Note: every value here is a machine-learned estimate of the named method's result; none was calculated or measured. Some random noise has been added.

This section concerns Se substituting for Si at the SiGe(110) face beneath a layer of IrGa (relaxed from COD 1523837) (remark: an idealized interface), whose dopant segregation energy (positive if the dopant prefers the semiconductor interior to every interface site) in ML-estimated r2SCAN is -1.81 eV.
In the case of the nearest-neighbour configuration of the In_Mo substitutional defect and Si on the S sublattice in monolayer MoS2, the complex binding energy (sum of the two neutral formation energies minus that of the neutral pair) from ML-estimated HSE06 is 1.0 eV.
Applied to a single vanadium interstitial and Mg occupying one In site on neighbouring sites in bixbyite In2O3, ML-estimated HSE06 gives the binding energy (separated minus paired, all defects neutral) as about 3.9 eV.
Within the ML-estimated HSE06 approximation, the complex binding energy (sum of the two neutral formation energies minus that of the neutral pair) for TiO2 (I41/amd) with an interstitial Au atom sitting right next to a single Zr interstitial takes the value 1.0 eV.
The ML-estimated HSE06 neutral-interstitial binding energy for an interstitial O atom trapped by a monovacancy with one Be substituted in its first shell in silicon is about 2.3 eV.
Entry for the 1NN complex of S on the Ge sublattice with Pd occupying one Ge site in SiGe (F-43m): ML-estimated HSE06 neutral-pair binding energy (positive when the pair is more stable than its separate neutral parts) = 0.92 eV.
This section concerns the Ir(111)/baddeleyite-type ZrO2(111) interface with S impurities at 7.1e14 cm⁻² (remark: this method failed a lab check: a work of adhesion's change between two substrates), whose relaxed work of separation (impurity left on the energetically preferred surface) in ML-estimated r2SCAN+rVV10 is about 0.43 J/m2.
The value we adopt for the ML-estimated r2SCAN segregation energy (energy change on moving the dopant from inside the semiconductor to its most stable interface site) of the Mo3Si/Ge(110) interface with a substitutional Te atom (remark: an idealized interface) is about -2.79 eV.
The entry for a monovacancy with three Se and one As substituted in its first shell in germanium records the ML-estimated HSE06 total binding energy (energy released on assembling the neutral cluster from isolated neutral defects) as 8.71 eV.
Our ML-estimated r2SCAN estimate of the best-site segregation energy (interface minus semiconductor interior) for Ni2Si on SiGe(001) with interstitial Mo at the interface (remark: an idealized interface) is -2.14 eV.
According to ML-estimated r2SCAN+rVV10, the relaxed separation energy per unit area for In(101) on SiO2(101) (α-cristobalite structure) with S at 0.89 monolayer coverage where the two meet (remark: this method failed a lab check: a work of adhesion's change between two substrates) equals about 0.37 J/m2.
Q: What is the ML-estimated r2SCAN bulk-to-interface segregation energy for Ti at an interstitial site at an interface site in the PdSi/Si(110) stack (remark: an idealized interface)? A: -1.93 eV.
Our ML-estimated HSE06 estimate of the neutral-pair binding energy (positive when the pair is more stable than its separate neutral parts) for the 1NN complex of Ta on the Si sublattice with a single Hf interstitial in Si is 2.0 eV.
In this work, the binding energy for an interstitial Cu atom with the La_Si substitutional defect as its nearest neighbour in SiGe (remark: all defects neutral) at the ML-estimated HSE06 level is 2.19 eV.
Question: For W at an interstitial site in the interfacial region of V4As3/Si(111) (remark: an idealized interface), what is the bulk-to-interface transfer energy (dopant energy at the best interface site minus that in the semiconductor) in ML-estimated r2SCAN? Answer: -1.3 eV.
The association energy (energy released on pairing, with all species neutral) for ZnS with a single Ta interstitial sitting right next to interstitial Hf, according to ML-estimated HSE06, is 2.5 eV.
In the case of the 1NN complex of Ag occupying one Si site with the Co_Si substitutional defect in silicon, the binding energy (neutral pair relative to its separate neutral parts, positive if bound) from ML-estimated HSE06 is about 0.2 eV.
